## Li2PuI8 (space group No. 12)
ML-HSE06 hybrid DFT results
predicted band gap Eg: 1.0 eV

## Mo(HPS4)(H2PS4)·H2S (space group P21/c)
ML-HSE06 hybrid DFT results
predicted band gap Eg: 2.5 eV

## Na6ZnTe4 (space group No. 63)
ML-HSE06 hybrid DFT results
predicted band gap Eg: 2.5 eV

## V2Te3 (space group No. 167)
ML-HSE06 hybrid DFT results
predicted band gap Eg: 0.0 eV

## Li2UW2O10 (space group No. 2)
ML-HSE06 hybrid DFT results
predicted band gap Eg: 4.2 eV

## Mg5TeSe2S2 (space group No. 119)
ML-HSE06 hybrid DFT results
predicted band gap Eg: 2.8 eV

## Na2SnGeCl6 (space group No. 146)
ML-HSE06 hybrid DFT results
predicted band gap Eg: 4.3 eV

## Rb2Mo9P11 (space group No. 167)
ML-HSE06 hybrid DFT results
predicted band gap Eg: 0.0 eV

## SbAsSe3 (space group No. 62)
ML-HSE06 hybrid DFT results
predicted band gap Eg: 1.0 eV

## K2MgPdF6 (space group C2/m)
ML-HSE06 hybrid DFT results
predicted band gap Eg: 3.9 eV

## Cs3Y3MgAg3Cl17 (space group No. 6)
ML-HSE06 hybrid DFT results
predicted band gap Eg: 4.7 eV

## Cr4GeSe9 (space group No. 59)
ML-HSE06 hybrid DFT results
predicted band gap Eg: 0.0 eV